Neural-network predictions for known or invented materials (not simulated directly):

ML-r²SCAN+rVV10 predicts that two-layer La₂GeI₂ (remark: this method failed a lab check) has a work of separation W_sep of 0.20 J/m2.